Surrogate-model predictions for known or invented materials:

We ran ML-DFT (r2SCAN) on Ca4YMg5 [P4/mmm, #123] and found that its bulk modulus K is 29 GPa. When K6Nb6SbAsO18F6 [Cmc21] is calculated with ML-DFT (r2SCAN), the electron effective mass is 2.1 mₑ. We ran ML-DFT (r2SCAN) on MoNi4 on GaN(000-1) and found that its energy per unit interface area is 2.1 J m-2. When glassy gallium-germanium-tellurium (15 at.% Ga, 27 at.% Ge and 58 at.% Te) is calculated with an ML model of a learned potential, the mass density (ρ) is 5.3 g/cm^3.